According to ML-DFT (r2SCAN), Rh3W on amorphous HfSiO4 with 7 O/nm² between them (remark: a learned potential made the glass; this method failed a lab check) has an eWF of 5.9 eV.